CuMg2AlTe4 in I-42m, (102) surface | ML-r²SCAN+rVV10 | E_surf: 0.49 J/m^2
Si8Ag in I4/mmm, No. 139, (100) facet | ML-DFT (r2SCAN) | E_surf: 1.14 J/m^2
CH5ClN6 in P21/c, (100) surface | ML-r²SCAN+rVV10 | E_surf: 0.17 J/m^2
Ge3Pd in Pm-3n, No. 223, (210) facet | ML-DFT (r2SCAN) | E_surf: 0.66 J/m^2
Ag2ZnGeTe2S2 in Fmm2, No. 42, (011) facet | ML-r²SCAN+rVV10 | E_surf: 0.42 J/m^2
CAS2 in P-3c1, No. 165, (10-10) facet | ML-DFT (r2SCAN) | E_surf: 1.44 J/m^2
Zr2AsSe in R3m, No. 160, (0001) facet | ML-DFT (r2SCAN) | E_surf: 0.91 J/m^2
Zr2IrAl3 in R-3m, (01-12) surface | ML-DFT (r2SCAN) | E_surf: 1.99 J/m^2
barium disilicide in P-3m1, No. 164, (10-11) facet | ML-DFT (r2SCAN) | E_surf: 0.54 J/m^2
CaAg in Cmcm, No. 63, (010) facet | ML-r²SCAN+rVV10 | E_surf: 0.66 J/m^2
Ta5GeSb2 in I4/mcm, No. 140, (211) facet | ML-r²SCAN+rVV10 | E_surf: 1.81 J/m^2
Gd4Pd in C2/m, No. 12, (60-1) facet | ML-r²SCAN+rVV10 | E_surf: 1.05 J/m^2
Nb3W in Cmme, (010) surface | ML-DFT (r2SCAN) | E_surf: 2.51 J/m^2
Zr2ZnAl3 in Cmmm, No. 65, (010) facet | ML-DFT (r2SCAN) | E_surf: 1.68 J/m^2
BaAu3GaS4 in P212121, No. 19, (011) facet | ML-DFT (r2SCAN) | E_surf: 0.36 J/m^2
LiAl2Pt2Rh5 in P2221, No. 17, (001) facet | ML-DFT (r2SCAN) | E_surf: 2.00 J/m^2